Task: estimate the ML-r2SCAN+rVV10 result for CuAu(101) bonded to Ca-terminated calcium titanate (010) (remark: this method failed a lab check).
Answer: ideal work of separation 0.9 J m-2

Task: estimate the ML-r2SCAN+rVV10 result for aluminum(001) bonded to Sr-terminated SrVO3(001) (remark: this method failed a lab check).
Answer: ideal work of separation 1.1 J m-2

Task: estimate the ML-r2SCAN+rVV10 result for titanium nitride (001) bonded to molybdenum trioxide (100) (remark: this method failed a lab check).
Answer: ideal work of separation 1.5 J m-2

Task: estimate the ML-r2SCAN+rVV10 result for Bi(0001) on MoN(10−11) (δ-MoN structure) (remark: this method failed a lab check).
Answer: ideal work of separation 1.3 J m-2

Task: estimate the ML-r2SCAN+rVV10 result for Na(110) on InTaO4(010) (wolframite structure) (remark: this method failed a lab check).
Answer: ideal work of separation 1.3 J m-2

Task: estimate the ML-r2SCAN+rVV10 result for iridium(111) bonded to N-terminated Ti3AlN(111) (remark: this method failed a lab check).
Answer: ideal work of separation 4.8 J m-2

Q: What does ML-r2SCAN+rVV10 give for indium(101) bonded to tantalum carbide (001) (remark: this method failed a lab check)?
A: The ideal work of separation is 1.3 J m-2.

Task: estimate the ML-r2SCAN+rVV10 result for Cu(001) on LiTaO3(11−20) (lithium niobate structure) (remark: this method failed a lab check).
Answer: ideal work of separation 1.1 J m-2

Q: What does ML-r2SCAN+rVV10 give for tantalum(110) bonded to Si-terminated pentamolybdenum trisilicide (110) (remark: this method failed a lab check)?
A: The ideal work of separation is 4.4 J m-2.

Task: estimate the ML-r2SCAN+rVV10 result for potassium(110) bonded to yttrium oxyfluoride (0001) (remark: this method failed a lab check).
Answer: ideal work of separation 0.2 J m-2

Task: estimate the ML-r2SCAN+rVV10 result for bismuth(0001) bonded to bixbyite-structured indium oxide (110) (remark: this method failed a lab check).
Answer: ideal work of separation 0.7 J m-2

Q: What does ML-r2SCAN+rVV10 give for thallium(0001) bonded to palladium monosilicide (011) (remark: this method failed a lab check)?
A: The ideal work of separation is 1.4 J m-2.

Task: estimate the ML-r2SCAN+rVV10 result for lithium(110) bonded to Ta-terminated ditantalum boride (001) (remark: this method failed a lab check).
Answer: ideal work of separation 2.2 J m-2

Q: What does ML-r2SCAN+rVV10 give for Ca(111) on Si2N2O(010) (sinoite structure) (remark: this method failed a lab check)?
A: The ideal work of separation is 2.6 J m-2.

Q: What does ML-r2SCAN+rVV10 give for K(110) on ZrO2(−111) (baddeleyite structure) (remark: this method failed a lab check)?
A: The ideal work of separation is 0.5 J m-2.

Task: estimate the ML-r2SCAN+rVV10 result for scandium(0001) bonded to nickel monosilicide (111) (remark: this method failed a lab check).
Answer: ideal work of separation 4.0 J m-2

Q: What does ML-r2SCAN+rVV10 give for Sb(0001) on B2O3(01−11) (trigonal boria structure) (remark: this method failed a lab check)?
A: The ideal work of separation is 0.2 J m-2.

Q: What does ML-r2SCAN+rVV10 give for palladium(111) bonded to N-terminated ditantalum nitride (11−21) (remark: this method failed a lab check)?
A: The ideal work of separation is 3.0 J m-2.

Task: estimate the ML-r2SCAN+rVV10 result for platinum(111) bonded to cobalt monosilicide (001) (remark: this method failed a lab check).
Answer: ideal work of separation 4.1 J m-2

Q: What does ML-r2SCAN+rVV10 give for NiAl(110) on CaWO4(001) (scheelite structure) (remark: this method failed a lab check)?
A: The ideal work of separation is 0.5 J m-2.

Q: What does ML-r2SCAN+rVV10 give for Tl(0001) on Ga-ended Ti2GaC(0001) (211 MAX structure) (remark: this method failed a lab check)?
A: The ideal work of separation is 1.3 J m-2.

Q: What does ML-r2SCAN+rVV10 give for zinc(0001) bonded to bismuth oxide (010) (remark: this method failed a lab check)?
A: The ideal work of separation is 0.5 J m-2.

Task: estimate the ML-r2SCAN+rVV10 result for CuZn(110) bonded to 4H-structured silicon carbide (10−10) (remark: this method failed a lab check).
Answer: ideal work of separation 2.7 J m-2

Task: estimate the ML-r2SCAN+rVV10 result for rhodium(001) bonded to corundum-structured indium oxide (11−20) (remark: this method failed a lab check).
Answer: ideal work of separation 2.1 J m-2